Surrogate-model predictions for possibly hypothetical materials.

* Sr7Mg (Fm-3m): ML-r²SCAN interband part of Im ε(ω) at a photon energy of 3 eV 2.24
* Ge2 Mo1 Ti3 (Cmmm, no. 65): ML-r²SCAN mean sound velocity v_m 3.50 km/s
* Au2 Ba4 Mg3 (C2/m, no. 12): ML-r²SCAN root-mean-square Fermi velocity 3.25 ×10⁵ m/s
* Rb2GeAs2S6 (P-3): ML-r²SCAN+rVV10 estimated E_g (direct) 1.68 eV
* Cu1 Ti1 Zn1 Zr1 (Pma2, no. 28): ML-r²SCAN solar absorptance at zero transmittance 43.5 %
* B2 Ge1 S6 Sr1 (P1, no. 1): ML-r²SCAN shifted to the HSE06 gap estimated E_onset − E_g 0.165 eV
* Cu2 Dy2 S15 Sn1 Y6 (P-1, no. 2): ML-r²SCAN with spin–orbit coupling spin-splitting energy ΔE (VB) 0.00 meV
* La1 Mn9 Zn2 (P6/mmm, no. 191): ML-r²SCAN 550 nm reflectance 51.7 %
* O8 Si1 Y4 (C2/m, no. 12), O_i, in the growth that favours it most: ML-r²SCAN with HSE06 band edges (remark: further charges may be stable) formation energy E_f of the defect with charge 0 for a Fermi level at the top of the valence band 2.11 eV
* Au1 Ca1 Cd1 Pd1 (R3m, no. 160): ML-r²SCAN lowest plasma frequency ω_p 4.78 eV
* Ag1 Ga2 Sr5 (I4/mcm, no. 140): ML-r²SCAN mean sound velocity v_m 1.75 km/s
* film of SnO(001) on ZrSe2(0001): ML-r²SCAN+rVV10 interface dipole potential step ΔV -0.93 eV